ML-r2SCAN+rVV10 gives P21/c MoO2(10-1) on I4/mmm K2MgH4(001) (remark: this method failed a lab check) a work of separation (WoS) of 0.38 J/m^2.
ML-r2SCAN+rVV10 gives a Li(100)/WSi2(001) junction (remark: this method failed a lab check) a work of separation (WoS) of 2.46 J/m^2.
ML-r2SCAN+rVV10 predicts that a SnTe(111)/In4Se3(010) junction (remark: this method failed a lab check) has a work of separation (WoS) of 0.36 J/m^2.
ML-r2SCAN+rVV10 gives Fm-3m NaCl(100) on Imm2 Cu2GeTe3(101) (remark: this method failed a lab check) a work of separation (WoS) of 0.22 J/m^2.
ML-r2SCAN+rVV10 predicts that an Al(100)/Tl(0001) junction, lattice match 3 (remark: this method failed a lab check) has a work of separation (WoS) of 1.15 J/m^2.
ML-r2SCAN+rVV10 gives a GaP(110)/MgGeP2(001) junction (remark: this method failed a lab check) a work of separation (WoS) of 1.20 J/m^2.
ML-r2SCAN+rVV10 predicts that a SnTe(111)/Rb2Se(110) junction (remark: this method failed a lab check) has a work of separation (WoS) of 0.57 J/m^2.
ML-r2SCAN+rVV10 predicts that a CoGa(110)/RbNdSe2(10-14) junction (remark: this method failed a lab check) has a work of separation (WoS) of 0.88 J/m^2.
ML-r2SCAN+rVV10 gives a CaS(100)/GeS(100) junction (remark: this method failed a lab check) a work of separation (WoS) of 0.46 J/m^2.
ML-r2SCAN+rVV10 gives Fm-3m TiN(100) on P-3m1 Hf2N2S(01-11) (remark: this method failed a lab check) a work of separation (WoS) of 1.34 J/m^2.
ML-r2SCAN+rVV10 predicts that a Pd(100)/CaZnF4(001) junction (remark: this method failed a lab check) has a work of separation (WoS) of 0.64 J/m^2.
ML-r2SCAN+rVV10 predicts that a BaSrTi2O6(100) [perovskite (110)]/CaCl2(010) junction (remark: this method failed a lab check) has a work of separation (WoS) of 1.03 J/m^2.
ML-r2SCAN+rVV10 gives a TaSe3(001)/NbO2(100) junction (remark: this method failed a lab check) a work of separation (WoS) of 0.59 J/m^2.
ML-r2SCAN+rVV10 gives a monoclinic Ga2O3(100)/cubic HfO2(111) junction (remark: this method failed a lab check) a work of separation (WoS) of 1.26 J/m^2.
ML-r2SCAN+rVV10 gives a ZnWO4(110)/BaO2(110) junction (remark: this method failed a lab check) a work of separation (WoS) of 0.71 J/m^2.
ML-r2SCAN+rVV10 predicts that a MgF2(110)/Cu(110) junction, lattice match 3 (remark: this method failed a lab check) has a work of separation (WoS) of 0.68 J/m^2.
ML-r2SCAN+rVV10 gives a TaN(10-10) (P-6m2)/PtSn(10-10) junction (remark: this method failed a lab check) a work of separation (WoS) of 1.08 J/m^2.
ML-r2SCAN+rVV10 predicts that Fd-3m YPt2(100) on I4/m Ga2Te5(101) (remark: this method failed a lab check) has a work of separation (WoS) of 2.13 J/m^2.
ML-r2SCAN+rVV10 gives a Mo3Al2C(110)/BaTe(100) junction (remark: this method failed a lab check) a work of separation (WoS) of 1.17 J/m^2.
ML-r2SCAN+rVV10 predicts that P21/m HfSe3(101) on I-42d ZnSnP2(100) (remark: this method failed a lab check) has a work of separation (WoS) of 0.52 J/m^2.
ML-r2SCAN+rVV10 predicts that a Fe3Al(100)/PaN(100) junction (remark: this method failed a lab check) has a work of separation (WoS) of 3.74 J/m^2.
ML-r2SCAN+rVV10 predicts that Fm-3m Pb(100) on Fm-3m Li3Sb(110), fit 4 (remark: this method failed a lab check) has a work of separation (WoS) of 0.66 J/m^2.
ML-r2SCAN+rVV10 predicts that a ZrH2(101)/Al4C3(0001) junction (remark: this method failed a lab check) has a work of separation (WoS) of 1.11 J/m^2.
ML-r2SCAN+rVV10 gives a Tm2O3(110)/BaSnO3(110) junction (remark: this method failed a lab check) a work of separation (WoS) of 1.62 J/m^2.
ML-r2SCAN+rVV10 gives a rhombohedral BaTiO3(11-20)/SiO2(100) (P4_12_12) junction (remark: this method failed a lab check) a work of separation (WoS) of 2.85 J/m^2.
ML-r2SCAN+rVV10 gives a Sc5Si3(0001)/Ac(110) junction (remark: this method failed a lab check) a work of separation (WoS) of 1.98 J/m^2.
ML-r2SCAN+rVV10 predicts that a SrAg5(10-10)/IrSb3(110) junction (remark: this method failed a lab check) has a work of separation (WoS) of 1.82 J/m^2.
ML-r2SCAN+rVV10 predicts that a TiW(111) [bcc (111)]/SrPd2(111) junction (remark: this method failed a lab check) has a work of separation (WoS) of 3.26 J/m^2.
ML-r2SCAN+rVV10 predicts that a RuO2(101)/rhombohedral BaTiO3(11-20) junction (remark: this method failed a lab check) has a work of separation (WoS) of 1.56 J/m^2.
ML-r2SCAN+rVV10 gives a BaSe(100)/Ge(110) junction (remark: this method failed a lab check) a work of separation (WoS) of 0.48 J/m^2.
ML-r2SCAN+rVV10 gives P21/c MoO2(100) on Pm-3m BaSnO3(110) (remark: this method failed a lab check) a work of separation (WoS) of 1.85 J/m^2.
ML-r2SCAN+rVV10 predicts that a tetragonal BaTiO3(100)/PtS(101) junction (remark: this method failed a lab check) has a work of separation (WoS) of 0.98 J/m^2.